| formula | symmetry | theory | remark | result |
|---|---|---|---|---|
| silver(001)/B-ended titanium diboride (0001) (aluminium diboride type) interface | - | ML-r2SCAN+rVV10 | this method failed a lab check | contact angle 1 degrees |
| Hf2Zr3Rh | R-3m, no. 166 | ML-r2SCAN meta-GGA | - | reflectance at a wavelength of 633 nm 59 % |
| Li2Al17Sb3N12O16 | P2_1/c, no. 14 | ML-r2SCAN meta-GGA | - | atomic volume 11 Å3/atom |
| Cu2OS | I-42d, no. 122 | ML-r2SCAN shifted to the HSE06 gap | - | index of refraction at 589 nm for light polarized perpendicular to the c-axis 3.7 |